{"compound": "Sr₂Cu(SO₃)₃", "space_group": "P1̄", "method": "ML-r2SCAN and HSE06", "ionic permittivity": 5.0}
{"compound": "U₁₀Ge₉W₅N₃", "space_group": "P2/c", "method": "ML-r²SCAN", "absorptive part of the interband relative permittivity at 5 eV": 11.1}
{"compound": "Ca2Rh3IrSb4", "space_group": "P4mm", "method": "ML-r²SCAN", "Re ε_r at 633 nm wavelength": -3.7}
{"compound": "Mg₂Cu₃As", "space_group": "R3̄m", "method": "ML-r²SCAN", "Re ε_r at 633 nm wavelength": -6.0}
{"compound": "Y₂Sc₁₀Co₃Rh₅", "space_group": "Pbam", "method": "ML-r²SCAN", "ρλ product along the best axis [×10⁻¹⁶ Ω m²]": 27.8}
{"compound": "Zn₃O₂S", "space_group": "P4₂/m", "method": "ML-r2SCAN+rVV10", "total magnetic moment per atom [μB per atom]": 0.000}
{"compound": "NiCO3", "space_group": "Pna21", "method": "ML-HSE", "estimated E_g^dir [eV]": 5.16}
{"compound": "C₃₀H₂₈S₂", "space_group": "P1̄", "method": "ML-r2SCAN+rVV10 shifted to the HSE06 gap", "photon energy at which the direct absorption coefficient reaches 1 μm⁻¹ [eV]": 3.12}